{"compound": "W host with Nb solute at T = 550 K", "method": "ML-r2SCAN", "free energy change per solute atom on segregation from the bulk to grain boundaries [eV]": -0.34}
{"compound": "Al16Hf7GeO40(121)", "space_group": "#25", "method": "ML-r2SCAN", "E_surf [J m-2]": 1.54}
{"compound": "Cr", "space_group": "Im-3m", "system": "dilute V solute", "method": "ML-r2SCAN", "solution enthalpy referenced to the pure solute element [eV]": 0.17}
{"compound": "cubic Fe3Al(111)/cubic Na2O(111), coincidence cell 2", "method": "ML-r2SCAN+rVV10", "remark": "this method failed a lab check", "work of separation (WoS) [J m-2]": 1.41}
{"compound": "ZnZrN2(0001)", "space_group": "#166", "method": "ML-r2SCAN", "E_surf [J m-2]": 1.14}
{"compound": "Pd3Rh5(10-11)", "space_group": "#166", "method": "ML-r2SCAN", "E_surf [J m-2]": 2.11}
{"compound": "junction between In0.0625Al0.0625Ga0.875P and In0.4375Al0.5625As0.375P0.625 (substrate: AlAs0.3125P0.6875(001))", "method": "ML-HSE06+SOC", "remark": "this method failed a lab check", "conduction band discontinuity ΔE_c (positive if higher in In0.4375Al0.5625As0.375P0.625) [eV]": -0.21}
{"compound": "AlAs/Zn0.4375Cd0.5625S on Zn0.4375Cd0.5625S(001)", "method": "ML-HSE06+SOC", "remark": "this method failed a lab check", "valence band discontinuity ΔE_v (positive if higher in AlAs) [eV]": 1.09}